Bi₃SnZr₅ (#193) was studied in ML-DFT-r2SCAN, where its predicted band-gap energy (incl. SOC) equals 0.00 eV.

TaCuNa₂Se₄ (#111) was studied in ML-DFT-HSE06, where its predicted band-gap energy (incl. SOC) equals 3.00 eV.

Within ML-DFT-r2SCAN, SrTeO₄ (strontium tellurate) (#13) is found to have a predicted band-gap energy (incl. SOC) of 2.62 eV.

Within ML-DFT-r2SCAN, Zn₃AuPdIrHf₃ (#174) is found to have a predicted band-gap energy (incl. SOC) of 0.00 eV.

CrW₂V₅ (#139) was studied in ML-DFT-r2SCAN, where its predicted band-gap energy (incl. SOC) equals 0.00 eV.

SnSc₂Se (#166) was studied in ML-r2SCAN+rVV10, where its predicted band-gap energy (incl. SOC) equals 0.00 eV.

Y₄Te₃Se (#65) was studied in ML-r2SCAN+rVV10, where its predicted band-gap energy (incl. SOC) equals 0.00 eV.

ReLa₃O₈ (#156) was studied in ML-DFT-HSE06, where its predicted band-gap energy (incl. SOC) equals 3.19 eV.